These calculated values have been blurred a little, so none is exact.

The approximate r2SCAN free energy of grain boundary segregation for Cu alloyed with As (T = 800 K) is -0.7 eV.
For the GaAs/Ge(001) interface containing O interstitials (2D concentration of 1.55×10¹⁴ atoms per cm²) (remark: a nearly equal site gives another shift), the solute segregation energy ΔE_seg referenced to a bulk-like site in Ge at the approximate r2SCAN level of theory is -0.1 eV.
With the approximate HSE06 functional, the pair binding energy (positive = bound) for Fermi energy at the conduction band edge for P on Si's site next to Ti on Si's site in beta-Si3N4 (P63/m) (remark: some electrons of P_Si–Ti_Si(-5) may be the host's own; P_Si–Ti_Si(-5) may not be converged; some electrons of P_Si(-3) may be the host's own) works out to -0.7 eV.
Method: approximate HSE06; property: pair binding energy (positive = bound) for neutral defects; structure: the Si-Si pair (SiSc–SiSc) in bixbyite scandia; value: 0.8 eV.
The valence-band edge of the film above that of the substrate for P63mc AlN(11-20) on Pbcn BiVO4(010), according to approximate r2SCAN+rVV10 with HSE06 band edges, is 0.02 eV.
For the (0/2+) charge transition level above the VBM of the Si-N pair (SiIn–NO) in bixbyite indium(III) oxide (Ia3̄, no. 206) (remark: the host may rearrange around N_O–Si_In(+2)), approximate r2SCAN yields 1.2 eV.
As for the GaAs/Ge(001) interface containing Na interstitials (2D concentration of 0.78×10¹⁴ atoms per cm²), the energy to transfer the dopant from the GaAs interior to the interface with approximate r2SCAN comes out at -0.18 eV.
The approximate PBE0 data give the pair binding energy (positive = bound) for F_O¹⁺ + Oᵢ⁰ ⇌ (F_O-Oᵢ)¹⁺ for the O-F pair (Oᵢ–F_O) in ordered Hf₀.₅Zr₀.₅O₂ (Pc, no. 7, ordered alloy structure) (remark: the host may rearrange around F_O–O_i(+1)) as -0.12 eV.
Using approximate HSE06, we find that the (0 0 1) in-plane migration barrier for Ta diffusing interstitially in bulk 2H-tungsten disulphide (P6₃/mmc, no. 194, net charge 0, unpaired electrons: 5) (remark: If the spin changes on the way, to 1 unpaired electrons, the barrier in r2SCAN could be as low as 1.19 eV; If the spin changes on the way, to 1 unpaired electrons, the barrier in HSE06 could be as low as 1.63 eV; If the spin changes on the way, to 3 unpaired electrons, the barrier in r2SCAN could be as low as 1.25 eV; If the spin changes on the way, to 3 unpaired electrons, the barrier in HSE06 could be as low as 1.65 eV) is 2.10 eV.
Within approximate HSE06, the pair binding energy (positive = bound) for neutral defects for the Ti-F pair (TiHf–FO) in ordered Hf₀.₅Zr₀.₅O₂ (Pc, no. 7, ordered alloy structure) comes to 1.54 eV.
This section concerns the H-Ga pair (Hᵢ–Ga_Ge) in rutile germania, whose pair binding energy (positive = bound) for Ga_Ge¹⁻ + Hᵢ¹⁺ ⇌ (Ga_Ge-Hᵢ)⁰ in approximate r2SCAN is 0.9 eV.
